# ML estimates for real and hypothetical materials (not simulated directly)

Calculations on ThSi3Al7 (R-3c) with ML-DFT-r2SCAN yield an intrinsic resistivity at 300 K of 20.0 micro-ohm cm.
With ML-DFT-HSE06, we obtain for amorphous Si87Y13 oxynitride with 23% N (remark: a learned potential made the glass) a predicted band gap E_g including band-tail states of 4.73 eV.
With ML-DFT-r2SCAN, we obtain for aluminum tantalum tungsten tin oxide glass (Al0.44Ta0.26W0.23Sn0.07O2.14) (remark: a learned potential made the glass) a low-frequency dielectric constant of 10.6.
With ML-DFT-r2SCAN, we obtain for an isolated W impurity in Ir (Fm-3m) a solution energy referenced to the solute's elemental chemical potential of -1.21 eV.
With ML-DFT-PBEsol, we obtain for Ti5Cd3Pd18 (P63/mcm) a G of 71 GPa.
Calculations on the CuBi3 (221) surface (Pm-3m) with ML-DFT-r2SCAN yield a surface energy σ of 0.28 J m⁻².
Calculations on InGaAgPd9Se (P21/m) with ML-DFT-r2SCAN yield a plasma energy of 3.35 eV.
Calculations on C17H10BrNO3 (P-1) with ML-r2SCAN+rVV10 yield a bulk modulus B_0 of 13.5 GPa.
Calculations on the HfSiS–monolayer PtSe2 interface with ML-r2SCAN+rVV10 yield a work per unit area to rigidly separate the interface of 0.30 J m⁻².
Calculations on Ca5In2P6 (Pbam) with ML-r2SCAN+rVV10 yield a hole mass of 0.58 m₀.
Calculations on Al and Ir on each other's sites in BaIr3Al2 (P6/mmm) (charge: 0) with ML-DFT-r2SCAN yield a close anti-site pair energy of 1.86 eV.
With ML-r2SCAN+rVV10 with HSE06 band edges, we obtain for a cubic TaIr3 (100)/tetragonal InGaAs2 (100) [zincblende (110)] stack (remark: this method failed a lab check) an electron injection barrier of -0.09 eV.
With ML-DFT-r2SCAN, we obtain for a neutral O vacancy defect in Ge3W2O12 (R-3c) (O-rich) a formation energy of 3.59 eV.
With ML-r2SCAN and r2SCAN+rVV10, we obtain for HfNI (R-3m) an electronic part of the relative permittivity (ε_el) of 6.28.
With ML-DFT-r2SCAN, we obtain for Fe2AsSe3 (Pc) a plasma energy of 1.09 eV.
Calculations on a tetragonal ZrAl3 (001)/orthorhombic ScAlN2 (100) [wurtzite (11-20)] stack with ML-r2SCAN+rVV10 with HSE06 band edges (remark: this method failed a lab check) yield an electron injection barrier of 1.58 eV.
With ML-DFT-r2SCAN, we obtain for a neutral Te vacancy defect in GeSb2B6N6Te (P3) (Te-rich) a formation energy of 2.85 eV.
Calculations on InP/Al0.625Ga0.375As0.5P0.5, strained to GaSb (001) with ML-HSE06 + spin-orbit coupling (remark: this method failed a lab check) yield a CBO (second layer relative to the first layer) of 0.16 eV.
Calculations on O on N's site in InN (F-43m) with ML-DFT-HSE06 (remark: further charges may be stable) yield a donor level (0/1+) above E_v of 0.50 eV.
Calculations on Sc2Se5 (P-1) with ML-r2SCAN and r2SCAN+rVV10 yield a static dielectric constant κ of 19.2.
With ML-r2SCAN+U+rVV10 and HSE06, we obtain for BeFe2Br8 (P1) a static dielectric constant κ of 5.20.
With ML-r2SCAN+rVV10, we obtain for Y4IrTeS2 (P2/m) a bulk modulus B_0 of 80 GPa.
Calculations on a neutral O vacancy defect in PbBiO2I (Cmcm) (O-rich) with ML-DFT-r2SCAN yield a formation energy of 3.62 eV.
Calculations on TaOs3B8 (P63/mmc) with ML-DFT-r2SCAN yield an intrinsic resistivity at 300 K of 13.4 micro-ohm cm.